These calculated values have been blurred a little, so none is exact

A complex of a Mg atom occupying a Hf site and a Ta_Hf substitution in polar orthorhombic HfO2 was studied in approximate HSE06 (remark: some electrons of Mg_Hf–Ta_Hf(-5) may be the host's own; Mg_Hf–Ta_Hf(-5) may not be converged; some electrons of Ta_Hf(-3) may be the host's own), where its complex binding energy for total charge -5 equals -0.74 eV.